Compound  Symmetry  Functional  Result
Fm-3m Al(111) on Fm-3m PbTe(110)  -  ML-r²SCAN+rVV10  dipole-induced potential shift at the interface 0.05 eV
orthorhombic CaPuMg10Zn10Ge2  Pmmm, No. 47  ML-r2SCAN  minimum unscreened plasma energy over polarizations 2.58 eV
orthorhombic CuZnO2  Cmmm, No. 65  ML-r²SCAN+U  separation of the two highest valence bands in the VBM spin channel 0.308 eV
orthorhombic Bi2O2(PuO3)  Aem2, No. 39  ML-r²SCAN+rVV10 and r²SCAN  absolute value of the hydrostatic piezoelectric charge coefficient 14.87 pC/N
orthorhombic CsCu2NbTe4  Pna21, No. 33  ML-r²SCAN+rVV10 and r²SCAN  maximum shear piezoelectric response d_shear 8.4 pC/N
monoclinic KLi2Np2TlTe6  P21/m, No. 11  ML-r²SCAN+rVV10 and r²SCAN  sum of infrared (IR) band intensities 2452 km/mol
Cs2UGeO6  P42/m  ML-r²SCAN shifted to the HSE06 gap  589 nm refractive index 1.81
orthorhombic BaLaLiTeSe2  Cmcm, No. 63  ML-r²SCAN+rVV10 and r²SCAN  sum of infrared (IR) band intensities 1538 km/mol
tetragonal NbZnCr4  P4/mmm, No. 123  ML-r2SCAN  elastic constant C12 53 GPa
orthorhombic Ti2Pu2O7  Fdd2, No. 43  ML-r²SCAN+U  CB1–CB2 separation within the CBM spin channel 0.02 eV
tetragonal GdRu4Te4  I41/acd, No. 142  ML-r2SCAN  elastic constant C12 60 GPa
tetragonal V5RhSi2  P-4m2, No. 115  ML-r2SCAN  N(EF) 0.669 per eV per atom